// KAs3: ML-estimated enthalpy of formation ΔH_f is -0.18 eV/atom

props['Yb3Si8']['ML-estimated formation enthalpy'] = '-0.48 eV/atom'

H15LaSi3    ML-estimated enthalpy of formation from the elements    -0.17 eV/atom

AgCOP; ML-estimated heat of formation; -0.25 eV/atom

So the ML-estimated formation enthalpy of HReO4 is -1.5 eV per atom.

props['NbNi3Cl11']['ML-estimated heat of formation'] = '-1.15 eV/atom'

Among its properties, Pt3Si has an ML-estimated enthalpy of formation of -0.58 eV/atom.

Under ambient conditions, BiGe has an ML-estimated formation enthalpy per atom of 0.13 eV per atom.